Estimates, from a fitted model

For each compound: ML-estimated band gap [eV]; ML-estimated linear thermal expansion coefficient [10⁻⁶/K]; ML-estimated Debye temperature θ_D [K]
Cs0.8K0.2RbSe8I2: 1.9 33.7 127
LaCsGeSe4: 2.5 19.0 159
silver lead sulfide Ag4PbS3 (P4/ncc): 1.1 21.5 150
Cu2NCl: 2.0 18.4 217
KIn0.95Br0.05Te2: 1.8 26.8 151
MoRuSe3.8S0.2: 0.9 11.3 237
Ca2SO4 (I4/mmm): 4.9 16.4 424
ZnBeSiS4: 4.0 8.3 420
InCuSe1.63S0.37: 1.0 9.0 227
CaInBiSe4: 1.2 15.1 199
Si2Se: 1.1 9.3 315
Mo4Bi2LiCsO16: 2.9 14.7 272
RuS1.56O0.39 (Pa-3): 1.4 7.1 527
Sr0.04Na3In0.96As2: 1.0 25.7 245
BaNa4(LaO3)2: 4.4 17.3 370
Ge4RuP4: 1.5 8.3 454
strontium yttrium scandium sulfide Sr3YScS6: 2.6 12.7 312
potassium yttrium titanium oxide K2Y2Ti3O10: 3.4 11.1 545
K2.85Li0.15As: 1.0 37.8 194
Cs2WO2.33Cl3.67: 3.5 36.2 126
Cr2SO2: 2.0 8.2 542
SiAgRhS4 (Imma): 1.6 9.2 289
lanthanum iron cobalt oxide LaFeCoO4: 2.0 11.1 433
Li3SiGa3Se8: 3.0 11.9 244
Ca5BaGe2CN8: 3.1 10.6 406
erbium niobium bromide ErNb3Br18: 2.2 30.2 128
NaBr0.53Cl0.47: 7.3 40.1 255
copper calcium aluminum arsenide Cu2CaAl2As4 (C2/m): 0.72 13.7 288
Sb0.18P0.82: 0.33 8.5 281
Sr3Bi: 0.19 22.1 165
indium gallium copper sulfide In1.78Ga0.22CuS3.5: 1.6 10.0 266
cesium indium aluminum telluride Cs2InAlTe4: 2.1 28.2 122